| crystal | space group | method | remark | result |
|---|---|---|---|---|
| BAs(110) with a Mg(0001) overlayer | - | ML-r2SCAN+rVV10 | this method failed a lab check | work of separation W_sep 1.5 J/m² |
| RuZr | Pm-3m, No. 221 | ML-PBEsol + SOC | - | resistivity ρ at 300 K 5 μΩ-cm |
| Al₁₃SrPO₂₃ | P2₁2₁2₁, No. 19 | ML-r2SCAN | - | mean linear CTE at 300 K 5 ×10⁻⁶ K⁻¹ |
| amorphous Fe80La20 | - | ML-r2SCAN | a learned potential made the glass | density (d) 7.0 g/cm^3 |